Machine-learning estimates, not calculations

Al$_{2}$O$_{3}$(01-12) (R-3c) on a BaAgSb(10-10) (P6$_{3}$/mmc) substrate
functional: surrogate r2SCAN+rVV10
work of separation: 0.54 J/m²

Ba$_{3}$MgNb$_{2}$O$_{9}$(10-12) (P-3m1) on a GaAs(110) (F-43m) substrate
functional: surrogate r2SCAN+rVV10
work of separation: 0.92 J/m²

Zr$_{3}$Si(100) (P4$_{2}$/n) on a NaCl(100) (Fm-3m) substrate
functional: surrogate r2SCAN+rVV10
remark: this method failed a lab check: work of separation
work of separation: 0.83 J/m²

Ag$_{2}$SO$_{4}$(001) (Fddd) on a BaCu$_{2}$O$_{2}$(100) (I4$_{1}$/amd) substrate
functional: surrogate r2SCAN+rVV10
work of separation: 1.03 J/m²

SrPd5 (0001) (P6/mmm)/BaNiO3 (10-10) (P63/mmc) interface
functional: surrogate r2SCAN+rVV10
remark: this method failed a lab check: work of separation
work of separation: 1.12 J/m²

Pt$_{5}$Se$_{4}$(001) (P2$_{1}$/c) on a V$_{3}$B$_{2}$(201) (P4/mbm) substrate
functional: surrogate r2SCAN+rVV10
work of separation: 2.77 J/m²

R3m BaTiO3(11-20) on R-3m RbErS2(10-14)
functional: surrogate r2SCAN+rVV10
work of separation: 0.81 J/m²

LiPd(10-10) (P-6m2) on a MgSiAs$_{2}$(110) (I-42d) substrate
functional: surrogate r2SCAN+rVV10
remark: this method failed a lab check: work of separation
work of separation: 1.96 J/m²

ScAl$_{3}$(111) (Pm-3m) on an AgScO$_{2}$(0001) (R-3m) substrate
functional: surrogate r2SCAN+rVV10
remark: this method failed a lab check: work of separation
work of separation: 1.97 J/m²

LaB$_{6}$(111) (Pm-3m) on a Re(0001) (P6$_{3}$/mmc) substrate
functional: surrogate r2SCAN+rVV10
work of separation: 3.31 J/m²

Pb(001)/ZnTiO$_{3}$(10−14)
functional: surrogate r2SCAN+rVV10
remark: this method failed a lab check: a work of adhesion's change between two substrates
work of separation: 0.49 J/m²

Imm2 Cu2SnTe3(010) on R-3m CsICl2(01-12)
functional: surrogate r2SCAN+rVV10
remark: this method failed a lab check: work of separation
work of separation: 0.29 J/m²

MnBi(10-10) (P6$_{3}$/mmc) on a CuInSe$_{2}$(101) (I-42d) substrate
functional: surrogate r2SCAN+rVV10
remark: this method failed a lab check: work of separation
work of separation: 0.91 J/m²

Pm-3n V3Ge(110) on Fd-3m Ge(110)
functional: surrogate r2SCAN+rVV10
remark: this method failed a lab check: work of separation
work of separation: 4.21 J/m²

NiTe$_{2}$(0001) (P-3m1) on a MgAl$_{2}$C$_{2}$(0001) (P-3m1) substrate
functional: surrogate r2SCAN+rVV10
remark: this method failed a lab check: work of separation
work of separation: 0.79 J/m²

Nb(110) (Im-3m) on a CdSiAs$_{2}$(110) (I-42d) substrate
functional: surrogate r2SCAN+rVV10
remark: this method failed a lab check: work of separation
work of separation: 2.72 J/m²

ThNi$_{2}$(10-10) (P6/mmm) on a NiSb$_{2}$(110) (Pnnm) substrate
functional: surrogate r2SCAN+rVV10
work of separation: 3.67 J/m²

Pm-3m LaZn(100) on P-3m1 PtSe2(0001)
functional: surrogate r2SCAN+rVV10
work of separation: 1.93 J/m²

WB(112) (I4$_{1}$/amd) on a KCl(100) (Fm-3m) substrate
functional: surrogate r2SCAN+rVV10
remark: this method failed a lab check: work of separation
work of separation: 0.6 J/m²

RhTe(10-11) (P6$_{3}$/mmc) on a Rb$_{2}$Se$_{3}$(110) (Cmc2$_{1}$) substrate
functional: surrogate r2SCAN+rVV10
remark: this method failed a lab check: work of separation
work of separation: 0.8 J/m²

P-6m2 NbN(10-11) on Fm-3m ThO2(111)
functional: surrogate r2SCAN+rVV10
remark: this method failed a lab check: work of separation
work of separation: 1.8 J/m²

Fm-3m Pb(100) on Fm-3m RbH(100)
functional: surrogate r2SCAN+rVV10
remark: this method failed a lab check: work of separation
work of separation: 0.38 J/m²

LaGaO$_{3}$(100) (Pnma) on a BaSrTi$_{2}$O$_{6}$(100) (I4mm) [perovskite (110)] substrate
functional: surrogate r2SCAN+rVV10
work of separation: 2.76 J/m²

SiO$_{2}$(101) (P4$_{1}$2$_{1}$2) on a FeP$_{2}$(010) (Pnnm) substrate
functional: surrogate r2SCAN+rVV10
work of separation: 2.04 J/m²

BaHCl(001) (P4/nmm) on a TiPtGe(100) (F-43m) substrate
functional: surrogate r2SCAN+rVV10
work of separation: 0.92 J/m²

TiTe$_{2}$(0001) (P-3m1) on a PtSe$_{2}$(0001) (P-3m1) substrate
functional: surrogate r2SCAN+rVV10
work of separation: 0.38 J/m²

Cmcm CrB(021) on R-3m Ba2NF(10-14)
functional: surrogate r2SCAN+rVV10
remark: this method failed a lab check: work of separation
work of separation: 2.1 J/m²

Fe$_{4}$N(110) (Pm-3m) on a VTc(111) (Pm-3m) substrate
functional: surrogate r2SCAN+rVV10
work of separation: 5.24 J/m²

YSi$_{2}$(10-10) (P6/mmm) on a BaZnF$_{4}$(010) (Cmc2$_{1}$) substrate
functional: surrogate r2SCAN+rVV10
remark: this method failed a lab check: work of separation
work of separation: 0.43 J/m²

Ag(111) (Fm-3m) on a CuGaTe$_{2}$(110) (I-42d) substrate
functional: surrogate r2SCAN+rVV10
remark: this method failed a lab check: work of separation
work of separation: 0.96 J/m²

I4/mcm CuAl2(211) on F-43m ZnTe(100)
functional: surrogate r2SCAN+rVV10
remark: this method failed a lab check: work of separation
work of separation: 0.92 J/m²

P-6m2 MoP(10-10) on Fm-3m ThP(100)
functional: surrogate r2SCAN+rVV10
work of separation: 1.88 J/m²